melt-quenched amorphous Ti0.68Mg0.24B0.08O1.72 / ML-r2SCAN with HSE06's shift (remark: a learned potential made the glass; this method failed a lab check) / predicted Tauc gap: 4.1 eV
amorphous Si58B21Sc12Al9 oxynitride with 13% N / ML-r2SCAN with HSE06's shift (remark: a learned potential made the glass; this method failed a lab check) / predicted Tauc gap: 5.6 eV
melt-quenched amorphous Si0.9Hf0.1O2 / ML-r2SCAN with HSE06's shift (remark: a learned potential made the glass; this method failed a lab check) / predicted Tauc gap: 6.7 eV
amorphous Ga46Si54 / ML-r2SCAN with HSE06's shift (remark: a learned potential made the glass; this method failed a lab check) / predicted Tauc gap: 1.3 eV
melt-quenched amorphous Al0.71Ta0.16Hf0.13O1.725 / ML-r2SCAN with HSE06's shift (remark: a learned potential made the glass; this method failed a lab check) / predicted Tauc gap: 5.1 eV
melt-quenched amorphous Y0.46Al0.33Si0.21O1.605 / ML-r2SCAN with HSE06's shift (remark: a learned potential made the glass; this method failed a lab check) / predicted Tauc gap: 6.0 eV
melt-quenched amorphous Al37In41Se22 / ML-r2SCAN with HSE06's shift (remark: a learned potential made the glass; this method failed a lab check) / predicted Tauc gap: 1.0 eV
melt-quenched amorphous Ti0.58Hf0.26Al0.16O1.92 / ML-r2SCAN with HSE06's shift (remark: a learned potential made the glass; this method failed a lab check) / predicted Tauc gap: 4.2 eV
amorphous Ti50Ta37La13 oxide / ML-r2SCAN with HSE06's shift (remark: a learned potential made the glass; this method failed a lab check) / predicted Tauc gap: 4.3 eV
melt-quenched amorphous As7Se71Si17Te5 / ML-r2SCAN with HSE06's shift (remark: a learned potential made the glass; this method failed a lab check) / predicted Tauc gap: 1.6 eV
melt-quenched amorphous Ge17Se36Si24Te23 / ML-r2SCAN with HSE06's shift (remark: a learned potential made the glass; this method failed a lab check) / predicted Tauc gap: 1.3 eV
melt-quenched amorphous SiZrOxNy (Si:Zr = 96:4, O:N = 71:29) / ML-r2SCAN with HSE06's shift (remark: a learned potential made the glass; this method failed a lab check) / predicted Tauc gap: 4.6 eV